Within ML-r2SCAN shifted to the HSE06 gap, O6PaSb [No. 139] is found to have an estimated absorption onset relative to the band gap of 0.883 eV.

Within ML-r2SCAN+rVV10 shifted to the HSE06 gap, Cs5Br4F [Immm] is found to have an estimated absorption onset relative to the band gap of 0.101 eV.

BeP6Sr8 [No. 148] was studied in ML-r2SCAN+rVV10 shifted to the HSE06 gap, where its estimated absorption onset relative to the band gap equals 0.357 eV.

Within ML-r2SCAN+rVV10 shifted to the HSE06 gap, AlH3Se3 [No. 14] is found to have an estimated absorption onset relative to the band gap of 0.198 eV.

Within ML-r2SCAN shifted to the HSE06 gap, Mg2Nb2O7 [C2/m] is found to have an estimated absorption onset relative to the band gap of 0.204 eV.

GeO6SrTl2 [No. 148] was studied in ML-r2SCAN shifted to the HSE06 gap, where its estimated absorption onset relative to the band gap equals 0.596 eV.

MoO4S [No. 62] was studied in ML-r2SCAN+U shifted to the HSE06 gap, where its estimated absorption onset relative to the band gap equals 0.184 eV.

Ac2Ba2O13Zn8 [No. 8] was studied in ML-r2SCAN shifted to the HSE06 gap, where its estimated absorption onset relative to the band gap equals 0.130 eV.

double perovskite Ca2InO6Os was studied in ML-r2SCAN+U shifted to the HSE06 gap, where its estimated absorption onset relative to the band gap equals 0.330 eV.

AuBaO3Sr [No. 12] was studied in ML-r2SCAN shifted to the HSE06 gap, where its estimated absorption onset relative to the band gap equals 0.383 eV.

F6InLu [No. 129] was studied in ML-r2SCAN shifted to the HSE06 gap, where its estimated absorption onset relative to the band gap equals 0.487 eV.

Po2S7Sm2 [No. 88] was studied in ML-r2SCAN+U shifted to the HSE06 gap (remark: 4f levels left out), where its estimated absorption onset relative to the band gap equals 0.374 eV.

AgNiYF6 [P-31c] was studied in ML-r2SCAN+U shifted to the HSE06 gap, where its estimated absorption onset relative to the band gap equals 0.569 eV.

Cs2GaI5 [No. 107] was studied in ML-r2SCAN+rVV10 shifted to the HSE06 gap, where its estimated absorption onset relative to the band gap equals 0.141 eV.

CsNa(NbO3)2 [C2/c] was studied in ML-r2SCAN shifted to the HSE06 gap, where its estimated absorption onset relative to the band gap equals 0.107 eV.

CoFe5(SeO4)6 [R3] was studied in ML-r2SCAN+U shifted to the HSE06 gap, where its estimated absorption onset relative to the band gap equals 0.087 eV.